Estimated by a model fitted to DFT

{"formula": "4H-SiC", "case": "Ga on Si's site next to interstitial K", "xc": "surrogate HSE06", "binding energy associated with Ga_Si(-1) + K_i(+1) → Ga_Si–K_i(0) [eV]": 0.68}
{"formula": "zinc-blende CdTe", "sg": "F-43m", "case": "complex of one Hf atom in place of a host Cd atom and P occupying one Te site at nearest-neighbour separation", "xc": "ML-estimated HSE06", "binding energy evaluated at the conduction band's bottom [eV]": 0.82}
{"formula": "tetragonal SrTiO3", "case": "Se on O's site next to a vacancy of O", "xc": "ML-estimated HSE06", "association energy for Se_O(+6) + v_O(+2) → Se_O–v_O(+8) [eV]": 0.02}
{"formula": "germanium", "case": "S_Ge-Cu_i pair", "xc": "ML-estimated HSE06", "binding energy when E_F lies at mid-gap [eV]": 0.71}